Machine-learning estimates for possibly hypothetical materials (not first-principles results):

Compound  Space group  System  Functional  Remark  Result
F-43m BeS(110) on F-43m CdTe(110)  -  -  ML-r2SCAN+rVV10 with HSE06 band edges  -  valence offset (film less substrate) -1.35 eV
Sm₂TaC₂P  P3̄m1  -  ML-DFT (r2SCAN)  -  shear modulus 102 GPa
crystalline Nb₃Mo gate on amorphous Al₂O₃, with 2 interfacial O atoms per nm²  -  -  ML-DFT (r2SCAN)  a learned potential made the glass  unrelaxed work of separation 2.42 J/m²
amorphous Lu₀.₆₁Al₀.₃₉O₁.₅  -  -  ML-r2SCAN with HSE06's shift  a learned potential made the glass; this method failed a lab check  predicted Tauc gap 5.33 eV
Hf₂MnZnRu₂Pt₂  P1  -  ML-DFT (r2SCAN)  -  predicted band gap 0.00 eV
(101̄4) CsMgAsO₄ surface  R3̄  from the bulk band edges  ML-DFT (r2SCAN)  -  ionization energy 6.83 eV
β-AlGaO₃–β-AlₓIn₁₋ₓGaO₃ (x = 0.75) heterointerface, pseudomorphic on β-Al₁.₅In₀.₂₅Ga₀.₂₅O₃(2̄01)  -  -  an ML model of a dielectric-dependent hybrid + spin-orbit coupling  this method failed a lab check  hole barrier from the first layer into the second -0.31 eV
amorphous Nb₀.₆₁Te₀.₃₉O₂.₃  -  -  ML-DFT (r2SCAN)  a learned potential made the glass  static dielectric constant 25.9
LaCoO₃ (lanthanum cobaltite)  Pnma  -  ML-DFT (r2SCAN)  -  bulk modulus 185 GPa
YMg4NiIr2Pt3  P42/mnm  -  ML-DFT (r2SCAN)  -  bulk modulus 139 GPa
a-SiO₂/a-HfO₂ heterostructure with a ternary oxide interlayer of 75 cation% W and 25 cation% Gd  -  -  ML-DFT (r2SCAN)  a learned potential made the glass; this method failed a lab check; the HfO2 is largely crystalline  threshold shift -0.224 V
Sc₅CoPt₄  P4/mmm  -  ML-DFT (r2SCAN)  -  formation energy -1.10 eV per atom
Sr3MnN3  R-3c  -  ML-DFT (r2SCAN)  -  bulk modulus 70 GPa
RbNiO₂  C2/m  -  ML-r2SCAN+U and HSE06  -  electronic permittivity 3.32
CsHf₂Te₃Se  P2₁/m  -  ML-DFT (r2SCAN)  -  shear modulus 14.3 GPa
amorphous TiO₂ in contact with InAlAs₂  -  -  ML-r2SCAN with hybrid band edges  a learned potential made the glass; this method failed a lab check  electron barrier 0.36 eV
Sr5ScRhSe6  P-1  -  ML-hybrid DFT (HSE06)  -  predicted band gap 1.48 eV
SiC (silicon carbide)  P6₃mc  H in an interstitial position  an ML model of the study of a defect (r2SCAN+rVV10, against HSE06's band edges)  further charges may be stable  defect's formation energy in mid-gap, under the growth that favours it 3.02 eV
(001) clinopyroxene NaGe₂VO₆ surface  -  from the bulk band edges  ML-r2SCAN+U  -  ionization energy 5.31 eV
KS₂O₃ (potassium tetrathionate)  Cc  N-for-O substitution  ML-r2SCAN with HSE06 band edges  further charges may be stable  transition level above valence band (0/-1) 2.24 eV
Pbcn AlTaO4(010) on Fm-3m BaTe(111)  -  -  ML-r2SCAN+rVV10 with HSE06 band edges  -  valence offset (film less substrate) -3.28 eV
Ta₃Al gate on amorphous SiO₂  -  -  ML-DFT (r2SCAN)  a learned potential made the glass; this method failed a lab check  effective work function 4.01 eV
Na₆AgSc₁₄As₇S₁₄  P2₁/c  -  ML-hybrid DFT (HSE06)  -  predicted band gap 0.65 eV
In0.375Ga0.625As0.8125Sb0.1875/In0.6875Ga0.3125As on GaSb(001)  -  -  ML-HSE06 + spin-orbit coupling  this method failed a lab check  hole barrier from the first layer into the second 0.20 eV
amorphous P79B21 oxide  -  -  ML-r2SCAN with HSE06's shift  a learned potential made the glass; this method failed a lab check  predicted Tauc gap 7.44 eV
Nb₄O₅(101) [P4₂/nmc] deposited on SmSI(0001) [R3̄m]  -  -  ML-r2SCAN+rVV10 with HSE06 band edges  this method failed a lab check; 4f levels left out  electron barrier 0.29 eV
amorphous Si5Se95  -  -  ML-r2SCAN+rVV10  a learned potential made the glass  Young's modulus 11.4 GPa
ordered GaSb₀.₂₅As₀.₇₅  P4̄3m  Fe-for-Ga substitution  ML-r2SCAN+rVV10 with HSE06 band edges  further charges may be stable  transition level above valence band (0/-1) 0.37 eV
amorphous S₀.₄₆Se₀.₂₈Si₀.₂₂Ge₀.₀₄  -  -  ML-r2SCAN+D3  a learned potential made the glass  predicted gap without tail states 2.43 eV
Li6Be3(InO3)4  R3c  -  ML-DFT (r2SCAN)  without LO-TO splitting  highest zone-center phonon 916 cm⁻¹
amorphous Sb44Zn9Se25Te22  -  -  ML-r2SCAN with HSE06's shift  a learned potential made the glass; this method failed a lab check  predicted Tauc gap 0.70 eV
(001) BaGa₂HfO₆ surface  C2/c  -  ML-RPBE  -  adsorption energy of H by RPBE 1.13 eV